# Properties predicted by machine learning for known or invented materials

We ran ML-r2SCAN+rVV10 on amorphous In74Ga16Zn10 oxide (remark: a learned potential made the glass) and found that its volumetric mass density is 6.57 g/cm^3.

We ran ML-r2SCAN+rVV10 on amorphous In46Cr39Zn11Al4 oxide (remark: a learned potential made the glass) and found that its volumetric mass density is 5.68 g/cm^3.

We ran ML-r2SCAN meta-GGA on amorphous Co$_{0.71}$Zr$_{0.19}$Mo$_{0.1}$ (remark: a learned potential made the glass) and found that its volumetric mass density is 8.51 g/cm^3.

When amorphous Zr$_{0.61}$Si$_{0.34}$Nb$_{0.05}$O$_{2.02}$ is calculated with ML-r2SCAN+rVV10 (remark: a learned potential made the glass), the volumetric mass density is 4.32 g/cm^3.

When amorphous Fe$_{0.52}$Zr$_{0.3}$Si$_{0.18}$ is calculated with ML-r2SCAN meta-GGA (remark: a learned potential made the glass), the volumetric mass density is 6.73 g/cm^3.

When amorphous W36B29Si18Ti17 oxide is calculated with ML-r2SCAN+rVV10 (remark: a learned potential made the glass), the volumetric mass density is 3.88 g/cm^3.

When amorphous Al$_{0.54}$Si$_{0.38}$Hf$_{0.08}$O$_{1.73}$ is calculated with ML-r2SCAN+rVV10 (remark: a learned potential made the glass), the volumetric mass density is 3.33 g/cm^3.

When amorphous Ni83Mo17 oxide is calculated with ML-r2SCAN+rVV10 (remark: a learned potential made the glass), the volumetric mass density is 5.74 g/cm^3.

When amorphous Ge$_{0.59}$Na$_{0.31}$P$_{0.05}$Ba$_{0.05}$O$_{1.51}$ is calculated with ML-r2SCAN+rVV10 (remark: a learned potential made the glass), the volumetric mass density is 3.83 g/cm^3.

We ran ML-r2SCAN+rVV10 on amorphous Ge$_{0.18}$Sb$_{0.16}$Te$_{0.47}$Se$_{0.19}$ (remark: a learned potential made the glass) and found that its volumetric mass density is 5.34 g/cm^3.

When amorphous Si$_{0.06}$C$_{0.04}$Te$_{0.73}$Se$_{0.17}$ is calculated with ML-r2SCAN+rVV10 (remark: a learned potential made the glass), the volumetric mass density is 5.21 g/cm^3.

When amorphous Zr$_{0.63}$Te$_{0.17}$Se$_{0.2}$ is calculated with ML-r2SCAN+rVV10 (remark: a learned potential made the glass), the volumetric mass density is 6.43 g/cm^3.

When amorphous Ti62W18As12Zr8 oxide is calculated with ML-r2SCAN+rVV10 (remark: a learned potential made the glass), the volumetric mass density is 4.61 g/cm^3.

When amorphous Zn$_{0.48}$Al$_{0.27}$Sn$_{0.25}$O$_{1.39}$ is calculated with ML-r2SCAN+rVV10 (remark: a learned potential made the glass), the volumetric mass density is 5.30 g/cm^3.

When amorphous Ge$_{0.21}$As$_{0.34}$Sb$_{0.04}$Te$_{0.41}$ is calculated with ML-r2SCAN+rVV10 (remark: a learned potential made the glass), the volumetric mass density is 5.28 g/cm^3.

We ran ML-r2SCAN+rVV10 on amorphous Ca58Nb42 oxide (remark: a learned potential made the glass) and found that its volumetric mass density is 3.89 g/cm^3.

We ran ML-r2SCAN+rVV10 on amorphous W20Sb14Se32La34 (remark: a learned potential made the glass) and found that its volumetric mass density is 7.61 g/cm^3.

When amorphous Ge$_{0.95}$Bi$_{0.05}$O$_{1.98}$ is calculated with ML-r2SCAN+rVV10 (remark: a learned potential made the glass), the volumetric mass density is 3.80 g/cm^3.

We ran ML-r2SCAN+rVV10 on amorphous S72Sn18Ta10 oxide (remark: a learned potential made the glass) and found that its volumetric mass density is 3.79 g/cm^3.

We ran ML-r2SCAN+rVV10 on amorphous Al$_{0.67}$Na$_{0.19}$P$_{0.09}$Si$_{0.05}$O$_{1.42}$ (remark: a learned potential made the glass) and found that its volumetric mass density is 2.75 g/cm^3.

We ran ML-r2SCAN+rVV10 on amorphous indium hafnium oxynitride (Hf/(In+Hf) = 0.36, N/(N+O) = 0.45) (remark: a learned potential made the glass) and found that its volumetric mass density is 8.01 g/cm^3.

We ran ML-r2SCAN meta-GGA on amorphous Co$_{0.7}$Ti$_{0.15}$Fe$_{0.08}$Nb$_{0.07}$ (remark: a learned potential made the glass) and found that its volumetric mass density is 8.09 g/cm^3.

When amorphous Nb39Te29Pb25Si7 oxide is calculated with ML-r2SCAN+rVV10 (remark: a learned potential made the glass), the volumetric mass density is 5.59 g/cm^3.

We ran ML-r2SCAN meta-GGA on amorphous Co71P20Y9 (remark: a learned potential made the glass) and found that its volumetric mass density is 7.44 g/cm^3.